Machine-learning estimates, not calculations

Formula & System & Functional & Remark & Charge-state transition level (0/1-) referenced to the VBM [eV] \\
\hline
baddeleyite-type HfO$_2$ & nitrogen interstitial paired with the vanadium interstitial & ML-estimated HSE & shallow levels aren't counted & 3.95 \\